Approximate values: calculated results with some random noise added.

Turning to substitutional B on Ge or Si sites at the Ge/Si0.25Ge0.75(001) interface (0.79×10¹⁴ per cm²) (remark: the alloy is an ordered stand-in), the approximate r²SCAN ΔE_seg (bulk Ge → interface) amounts to 0.09 eV.
As for Ti solute in Ru at 650 K, the Gibbs free energy of grain boundary segregation with approximate r²SCAN comes out at about -0.12 eV.
Property: Schottky barrier height for electrons; system: the trigonal SiTe2 (10-10)/cubic ZnTe (110) interface (remark: this method failed a lab check: a barrier's change between two metals on one substrate); approximate r2SCAN+rVV10 with HSE06 band edges value: about 1.61 eV.
At the approximate HSE06 (Ansatz, on a learned potential's structure, coarse mesh) level, the segregation energy normalised per defect for the Σ13(510) boundary of Mo with C segregated to the compact substitutional site is -1.53 eV.
Approximate PBE0 predicts the complex binding energy (energy cost of separating the pair) for Hf(Y)^{+} + Si(Y)^{2+} ⇌ (Hf(Y)–Si(Y))^{3+} for Hf on Y's site next to Si on Y's site in cubic Y2O3 (Ia-3) to be 0.08 eV.
In the approximate HSE06 description of the vacancy-Si pair (VHf–SiHf) in hafnon (HfSiO4), the complex binding energy (energy cost of separating the pair) for neutral defects is about 1.53 eV.
With exchange and correlation described by approximate r2SCAN+rVV10, the unrelaxed work of separation W_sep for the TaC (100)/single-layer WSe2 junction is about 0.5 J m⁻².
Estimated metastable E(+/2+) - E_VBM for the S-Mg pair (SO–MgHf) in monoclinic HfO2 (approximate HSE06): 3.54 eV.
When the Ti-Si pair (TiSi–SiC) in 4H-SiC is treated with approximate r²SCAN, the complex binding energy (energy cost of separating the pair) for Si(C)^{0} + Ti(Si)^{0} ⇌ (Si(C)–Ti(Si))^{0} is 0.5 eV.
The entry for the As-Al pair (AsGe–AlGe) in diamond-cubic Ge records the approximate HSE06 complex binding energy (energy cost of separating the pair) for p-type limit, EF = Ev as 1.0 eV.
Entry for substitutional C on the N site at the AlN/GaN(0001) interface (2.85×10¹⁴ per cm²): approximate HSE06 interfacial segregation energy relative to bulk GaN = 0.0 eV.
Approximate r²SCAN site energy when replacing germanium in the interior of Si0.5Ge0.5, with the main interface site taken as zero for the Si0.5Ge0.5/Si(111) heterostructure with an interfacial Ge or Si atom replaced by Be (1.95×10¹⁴ per cm²) (remark: the alloy is an ordered stand-in): about 0.0 eV.
For a MoSSe/ZrS2 van der Waals heterostructure (remark: this method failed a lab check: barrier for holes), the Ev(ZrS2) - Ev(MoSSe) at the approximate r2SCAN+rVV10 with HSE06 band edges level of theory is about -1.1 eV.
Applied to the vacancy-F pair (VO–FO) in HfZrO4 (Pc, an ordered alloy), approximate HSE06 gives the E(3−/0) - E_VBM as about 5.0 eV.
For Mg on Al's site next to a vacancy of Al in α-Al2O3 (R-3c) (remark: Mg_Al–v_Al(0) can rearrange into a lower defect; Mg_Al–v_Al can rearrange into a lower defect; the host may rearrange around v_Al(+1); v_Al can rearrange into a lower defect), the complex binding energy (energy cost of separating the pair) for Mg(Al)^{-} + V(Al)^{+} ⇌ (Mg(Al)–V(Al))^{0} expected from approximate HSE06 is 0.91 eV.
We report the approximate HSE06 metastable E(2−/−) - E_VBM for Hf vacancy in monoclinic HfO2 (P21/c) (remark: the host may rearrange around v_Hf(-1)) as 2.6 eV.
Our approximate r²SCAN estimate of the energy change on moving the impurity from the main interface site to the Si site in the second atomic layer of Si0.5Ge0.5 for P substituting for Ge or Si at the interface between Si0.5Ge0.5 and the Ge(001) substrate (1.55×10¹⁴ per cm²) (remark: the alloy is an ordered stand-in) is 0.0 eV.
